Estimated by a model fitted to DFT

1. hexagonal GeO2, defect pair of iron incorporated on the germanium sublattice and the germanium vacancy (FeGe–VGe): ML-HSE06 binding energy (positive if they attract) (Fe_Ge(-1) + v_Ge(0) → Fe_Ge–v_Ge(-1)) 1.59 eV
2. cubic Sc2O3 (Ia-3), defect pair of carbon incorporated on the oxygen sublattice and hydrogen in an interstitial position (C_O–H_i): ML-HSE06 (remark: shallow levels aren't counted) transition level above valence band (+7/+5) 1.44 eV